Estimates, from a fitted model

Columns: ML-estimated elastic modulus E [GPa]; ML-estimated polycrystalline bulk modulus [GPa]
Hf0.57Zr0.43B2: 536 247
Nb0.7Hf0.3C0.87: 445 261
C3Ti2TlV2: 278 189
Be0.08V0.92C0.96: 464 275
Ag2Se0.94S0.06: 33.2 63
C7N3Ta4Zr6: 453 265
Nb0.7V0.3C: 483 296
Mg0.97Be0.03SiN2: 278 186
Gd0.9Dy0.1Si3 (Pm-3m): 130 93
Br2O5 (P63/mmc): 29.4 17.2
Ta0.44Fe0.55C0.6S0.01N0.4: 339 281
ordered Ge0.5Sn0.5O2: 291 223
CTa0.22Ti0.54V0.144W0.096: 489 275
C5HfPdSmTaZr: 282 210
Al2.57Pt1.43: 124 149
Cu3H12O12P8: 32.9 20.2
CrCu2Ge: 96 117
In4Li3Ni: 58 53
Fe0.73Mn0.27: 208 139
CNPdPr: 132 129
AlOPd: 148 154
CHfN4Ti4: 446 277
Ti0.97V0.03Be12: 293 121
C3HfMoTi: 457 265